Surrogate-model predictions

compound & space group & case & functional & binding energy (positive if they attract) (F_Si(0) + Ga_Si(-1) → F_Si–Ga_Si(-1)) [eV] \\
\hline
4H-carborundum & No. 186 & silicon-site fluorine complexed with silicon-site gallium & estimated hybrid DFT (HSE06) & 0.43 \\